According to ML-r²SCAN+rVV10 with HSE06 band edges, R-3m Sb2Te3(0001) on Pn-3m Cu2O(110), fit 2 has a VBO (film − the substrate) of 0.32 eV.
At the ML-r²SCAN+rVV10 with HSE06 band edges level, Ibam SiSe2(010) on Pm-3m BaSnO3(110) shows a VBO (film − the substrate) of 1.23 eV.
At the ML-r²SCAN+rVV10 with HSE06 band edges level, orthorhombic BaAu2P4(001) deposited on rhombohedral KTbS2(0001), fit 2 (remark: 4f levels left out) shows a VBO (film − the substrate) of 0.28 eV.
At the ML-r²SCAN+rVV10 with HSE06 band edges level, trigonal La2O3(0001) deposited on tetragonal SnO2(100) shows a VBO (film − the substrate) of 1.01 eV.
According to ML-r²SCAN+rVV10 with HSE06 band edges, scheelite-type CaZnF4(101) deposited on antifluorite K2S(110), fit 3 has a VBO (film − the substrate) of -4.29 eV.
At the ML-r²SCAN+rVV10 with HSE06 band edges level, monoclinic Ta2O5(111) deposited on cubic RbF(100) shows a VBO (film − the substrate) of 1.36 eV.
At the ML-r²SCAN+rVV10 with HSE06 band edges level, Pm-3m K3AuO(100) on Fm-3m PbS(100) shows a VBO (film − the substrate) of -0.40 eV.
According to ML-r²SCAN+rVV10 with HSE06 band edges, cubic Li2S(111) deposited on cubic Cu3NbS4(110) has a VBO (film − the substrate) of -0.50 eV.